Learned estimates of DFT results for materials that may not exist (not calculations):

ML-DFT-r2SCAN gives v_O⁰ in Mn4Ta2O9 (P-3c1) (O-rich) a formation energy E_f of 5.67 eV.

ML-DFT-r2SCAN predicts that Cu2NaSiSe4 (I-42m) has a bare plasma frequency ωpl of 2.08 eV.

ML-r²SCAN with HSE06 band edges gives ZrCu5 on Si(110), with segregated Mo (remark: this method failed a lab check) an n-type Schottky barrier of 0.41 eV.

ML-r²SCAN+rVV10 with HSE06 band edges predicts that 1L-h-BN on a Ti2CCl2 electrode (remark: this method failed a lab check) has an n-type Schottky barrier of 3.68 eV.